Estimated by a model fitted to DFT

hexagonal Hf5Si3 (10-10)/trigonal Ta2C (0001) interface by ML-r²SCAN+rVV10 → work of separation W_sep 4.86 J m⁻²